A fitted model's guesses for real and hypothetical materials.

Ra2MgNpO6 (space group Fm-3m)
functional: ML-hybrid DFT (HSE06)
electronic dielectric constant: 4.06

Y2CaTe4 (space group No. 227)
functional: ML-r2SCAN+rVV10
remark: without LO-TO splitting
highest optical phonon frequency at Γ: 204 cm^-1

AlAs0.875Sb0.125/In0.375Al0.625As0.6875Sb0.3125 on InAs0.9375P0.0625(110)
functional: ML-HSE06 + SOC
remark: this method failed a lab check
valence band offset (AlAs0.875Sb0.125 relative to In0.375Al0.625As0.6875Sb0.3125): -0.19 eV

CoPTe (space group P213), Co on P's site
functional: ML-hybrid DFT (HSE06)
remark: further charges may be stable
acceptor level (-1/0) above E_v: 0.52 eV